According to ML-r2SCAN+rVV10, a film of GaSe(0001) (P6₃/mmc) on tetragonal CdZnTe₂(100) [zincblende (110)] (remark: this method failed a lab check) has a work of separation of 0.17 J/m².